1. TaOsTe4 homobilayer: ML-r²SCAN+rVV10 (remark: this method failed a lab check) interfacial work of separation 0.364 J m⁻²
2. Ta4Co2PdTe12 homobilayer: ML-r²SCAN+rVV10 (remark: this method failed a lab check) interfacial work of separation 0.349 J m⁻²
3. SnPO3F homobilayer: ML-r²SCAN+rVV10 (remark: this method failed a lab check) interfacial work of separation 0.312 J m⁻²
4. TlS homobilayer: ML-r²SCAN+rVV10 (remark: this method failed a lab check) interfacial work of separation 0.359 J m⁻²
5. SbAsO4 homobilayer: ML-r²SCAN+rVV10 (remark: this method failed a lab check) interfacial work of separation 0.436 J m⁻²
6. MnGeSe3 homobilayer: ML-r²SCAN+rVV10 (remark: this method failed a lab check) interfacial work of separation 0.295 J m⁻²
7. LaBiS3 homobilayer: ML-r²SCAN+rVV10 (remark: this method failed a lab check) interfacial work of separation 0.333 J m⁻²
8. bilayer VI2: ML-r²SCAN+rVV10 (remark: this method failed a lab check) interfacial work of separation 0.206 J m⁻²
9. MnPb2O2Cl2 homobilayer: ML-r²SCAN+rVV10 (remark: this method failed a lab check) interfacial work of separation 0.358 J m⁻²
10. Nb2CSe2 homobilayer: ML-r²SCAN+rVV10 (remark: this method failed a lab check) interfacial work of separation 0.386 J m⁻²
11. bilayer PdTeCl2: ML-r²SCAN+rVV10 (remark: this method failed a lab check) interfacial work of separation 0.301 J m⁻²
12. PdSe homobilayer: ML-r²SCAN+rVV10 (remark: this method failed a lab check) interfacial work of separation 0.573 J m⁻²
13. ZrTe5 homobilayer: ML-r²SCAN+rVV10 (remark: this method failed a lab check) interfacial work of separation 0.270 J m⁻²
14. V2S homobilayer: ML-r²SCAN+rVV10 (remark: this method failed a lab check) interfacial work of separation 0.518 J m⁻²
15. AgTe2Br homobilayer: ML-r²SCAN+rVV10 (remark: this method failed a lab check) interfacial work of separation 0.343 J m⁻²
16. CuTe homobilayer: ML-r²SCAN+rVV10 (remark: this method failed a lab check) interfacial work of separation 0.344 J m⁻²
17. Cu3Te2O6Br2 homobilayer: ML-r²SCAN+rVV10 (remark: this method failed a lab check) interfacial work of separation 0.272 J m⁻²
18. bilayer AgCN2H3: ML-r²SCAN+rVV10 (remark: this method failed a lab check) interfacial work of separation 0.357 J m⁻²
19. bilayer GeNb2Te4: ML-r²SCAN+rVV10 (remark: this method failed a lab check) interfacial work of separation 0.331 J m⁻²
20. BiGeTe3 homobilayer: ML-r²SCAN+rVV10 (remark: this method failed a lab check) interfacial work of separation 0.291 J m⁻²
21. TaSe2I2 homobilayer: ML-r²SCAN+rVV10 (remark: this method failed a lab check) interfacial work of separation 0.233 J m⁻²
22. bilayer Sr2CoO2Br2: ML-r²SCAN+rVV10 (remark: this method failed a lab check) interfacial work of separation 0.334 J m⁻²
23. bilayer CuC3AsH4I: ML-r²SCAN+rVV10 (remark: this method failed a lab check) interfacial work of separation 0.220 J m⁻²
24. CdBi2S4 homobilayer: ML-r²SCAN+rVV10 (remark: this method failed a lab check) interfacial work of separation 0.409 J m⁻²
25. bilayer ZnIn2O4 (group 160): ML-r²SCAN+rVV10 (remark: this method failed a lab check) interfacial work of separation 0.413 J m⁻²
26. bilayer PdCl2 (group 166): ML-r²SCAN+rVV10 (remark: this method failed a lab check) interfacial work of separation 0.258 J m⁻²
27. bilayer OsOBr: ML-r²SCAN+rVV10 (remark: this method failed a lab check) interfacial work of separation 0.291 J m⁻²
28. bilayer CdCl2: ML-r²SCAN+rVV10 (remark: this method failed a lab check) interfacial work of separation 0.181 J m⁻²
29. Ag2TeO3 homobilayer: ML-r²SCAN+rVV10 (remark: this method failed a lab check) interfacial work of separation 0.512 J m⁻²
30. CrAgGa2S6 homobilayer: ML-r²SCAN+rVV10 (remark: this method failed a lab check) interfacial work of separation 0.331 J m⁻²
31. SrBi2O4 homobilayer: ML-r²SCAN+rVV10 (remark: this method failed a lab check) interfacial work of separation 0.353 J m⁻²
32. TaTe4Cl homobilayer: ML-r²SCAN+rVV10 (remark: this method failed a lab check) interfacial work of separation 0.308 J m⁻²